ML-DFT (r2SCAN) predicts that Zr₉Ti₃Pd₃Au₇ [F4̄3m] has a plasma energy of 1.6 eV.